Estimates from a network trained on simulations for possibly hypothetical materials:

ML-r²SCAN with HSE06 band edges gives the Zr/Ge(111) contact (remark: this method failed a lab check) an electron barrier height of 0.48 eV.
ML-r²SCAN+rVV10 predicts that monolayer SnSe2 on NbN(100) has a work per unit area to rigidly separate the interface of 2.34 J m-2.